Estimates, from a fitted model

For each compound: ML-estimated band gap [eV]; ML-estimated heat of formation [eV/at.]; ML-estimated Debye temperature [kelvins]; ML-estimated melting point [K]; ML-estimated Young's modulus [GPa]
O5Pt2W = 1.7, -1.19, 309, 1442, 144
Al2As2Ca = 1.0, -0.82, 363, 1691, 100
Ag3AuO3 = 1.3, -0.16, 169, 939, 41.7
Br6SeSn4 = 2.5, -0.76, 140, 595, 23.9
Cl5Fe3O10Ti4 = 2.0, -2.36, 341, 1203, 70
Mg0.75Zn0.25Cu2O3 = 1.2, -1.41, 451, 1500, 143
Rb2Zn3Te4 = 2.6, -0.83, 162, 1124, 32.0
CuAlGeS4 = 2.6, -0.77, 342, 1213, 75
KLuSe1.2Te0.8 = 2.7, -1.76, 206, 1626, 57
PbTe0.5Se0.343S0.007O0.15 = 0.38, -0.49, 164, 1119, 61
Ba4HgTe5 = 1.9, -1.61, 152, 1492, 42.2
Ge0.2O0.19Pb0.8Se0.81 = 0.8, -0.57, 158, 971, 45.9
Rb3TaNbAsS11 = 2.0, -0.93, 194, 932, 27.0
H12NiO12P2 = 5.1, -1.43, 470, 614, 52
Ba8Fe10La12O41 = 2.3, -2.96, 393, 1937, 148
Na0.7Ag0.3AlSe2O6 = 4.4, -1.70, 370, 949, 74